{"compound": "amorphous As34Ga27Te39", "method": "ML-r2SCAN+rVV10", "remark": "a learned potential made the glass", "elastic modulus [GPa]": 30.5}
{"compound": "non-crystalline Al2O3-B2O3-GeO2-SrO (molar ratio 33.3:21.7:31:14)", "method": "ML-r2SCAN+rVV10", "remark": "a learned potential made the glass", "elastic modulus [GPa]": 77}
{"compound": "non-crystalline B57Mg43", "method": "ML-r²SCAN", "remark": "a learned potential made the glass; the modulus is about 15% above a fully relaxed glass's", "elastic modulus [GPa]": 100}
{"compound": "amorphous Co58B42 oxynitride with 52% N", "method": "ML-r2SCAN+rVV10", "remark": "a learned potential made the glass", "elastic modulus [GPa]": 99}
{"compound": "non-crystalline B2O3-SiO2-CaO (molar ratio 34.2:47:18.8)", "method": "ML-r2SCAN+rVV10", "remark": "a learned potential made the glass", "elastic modulus [GPa]": 48.0}
{"compound": "amorphous W67B19Cu14", "method": "ML-r²SCAN", "remark": "a learned potential made the glass; the modulus is about 15% above a fully relaxed glass's", "elastic modulus [GPa]": 235}
{"compound": "non-crystalline La2O3-P2O5-ZrO2 (molar ratio 67:16.5:16.5)", "method": "ML-r2SCAN+rVV10", "remark": "a learned potential made the glass", "elastic modulus [GPa]": 77}
{"compound": "amorphous Y70B15Zn15 oxide", "method": "ML-r2SCAN+rVV10", "remark": "a learned potential made the glass", "elastic modulus [GPa]": 104}
{"compound": "non-crystalline S62Te24Sb14", "method": "ML-r2SCAN+rVV10", "remark": "a learned potential made the glass", "elastic modulus [GPa]": 16.6}
{"compound": "non-crystalline Te88In9Ge3", "method": "ML-r2SCAN+rVV10", "remark": "a learned potential made the glass", "elastic modulus [GPa]": 20.4}
{"compound": "non-crystalline La2O3-doped Y2O3 (24 mol% La2O3)", "method": "ML-r2SCAN+rVV10", "remark": "a learned potential made the glass", "elastic modulus [GPa]": 99}
{"compound": "non-crystalline Si0.46Al0.42B0.12O0.69N0.69", "method": "ML-r2SCAN+rVV10", "remark": "a learned potential made the glass", "elastic modulus [GPa]": 169}
{"compound": "non-crystalline Te65Se22As13", "method": "ML-r2SCAN+rVV10", "remark": "a learned potential made the glass", "elastic modulus [GPa]": 18.0}
{"compound": "non-crystalline P78W22 (2.865 g/cm3)", "method": "ML-r2SCAN+rVV10", "remark": "a learned potential made the glass", "elastic modulus [GPa]": 154}
{"compound": "non-crystalline Se65Te21As14", "method": "ML-r2SCAN+rVV10", "remark": "a learned potential made the glass", "elastic modulus [GPa]": 14.8}
{"compound": "amorphous Al89Y11 oxide", "method": "ML-r2SCAN+rVV10", "remark": "a learned potential made the glass", "elastic modulus [GPa]": 149}
{"compound": "non-crystalline P61Sc39", "method": "ML-r2SCAN+rVV10", "remark": "a learned potential made the glass", "elastic modulus [GPa]": 89}
{"compound": "amorphous Si47Y34Al19 oxynitride with 50% N", "method": "ML-r2SCAN+rVV10", "remark": "a learned potential made the glass", "elastic modulus [GPa]": 142}
{"compound": "amorphous Al54Si33Ti13 oxide", "method": "ML-r2SCAN+rVV10", "remark": "a learned potential made the glass", "elastic modulus [GPa]": 108}
{"compound": "amorphous Ta68Al12Ti11Hf9 oxide", "method": "ML-r2SCAN+rVV10", "remark": "a learned potential made the glass", "elastic modulus [GPa]": 100}
{"compound": "amorphous Sb54Zr33Bi7Hf6 oxide", "method": "ML-r2SCAN+rVV10", "remark": "a learned potential made the glass", "elastic modulus [GPa]": 95}
{"compound": "non-crystalline ZnO-SiO2-In2O3-WO3 (molar ratio 81.1:11.6:5.3:2.1)", "method": "ML-r2SCAN+rVV10", "remark": "a learned potential made the glass", "elastic modulus [GPa]": 90}
{"compound": "non-crystalline TaO2.32N0.12", "method": "ML-r2SCAN+rVV10", "remark": "a learned potential made the glass", "elastic modulus [GPa]": 98}
{"compound": "amorphous Ge22Se6S40Te32", "method": "ML-r2SCAN+rVV10", "remark": "a learned potential made the glass", "elastic modulus [GPa]": 16.5}
{"compound": "non-crystalline In2O3-SnO2-BaO (molar ratio 36.1:47.6:16.3)", "method": "ML-r2SCAN+rVV10", "remark": "a learned potential made the glass", "elastic modulus [GPa]": 99}
{"compound": "amorphous Si44La21B18Ca17 oxynitride with 42% N", "method": "ML-r2SCAN+rVV10", "remark": "a learned potential made the glass", "elastic modulus [GPa]": 89}
{"compound": "non-crystalline In2O3-PbO-Al2O3 (molar ratio 30.8:46.2:23.1)", "method": "ML-r2SCAN+rVV10", "remark": "a learned potential made the glass", "elastic modulus [GPa]": 67}
{"compound": "a-Zr28Cu27Ta25P20", "method": "ML-r²SCAN", "remark": "a learned potential made the glass; the modulus is about 15% above a fully relaxed glass's", "elastic modulus [GPa]": 132}
{"compound": "non-crystalline Te74Se16As10", "method": "ML-r2SCAN+rVV10", "remark": "a learned potential made the glass", "elastic modulus [GPa]": 18.1}
{"compound": "amorphous Sb56Si19Te19S6", "method": "ML-r2SCAN+rVV10", "remark": "a learned potential made the glass", "elastic modulus [GPa]": 30.7}
{"compound": "amorphous In82Sn18 oxide", "method": "ML-r2SCAN+rVV10", "remark": "a learned potential made the glass", "elastic modulus [GPa]": 112}
{"compound": "non-crystalline BaO-Ga2O3-Al2O3 (molar ratio 56.1:23.7:20.1)", "method": "ML-r2SCAN+rVV10", "remark": "a learned potential made the glass", "elastic modulus [GPa]": 62}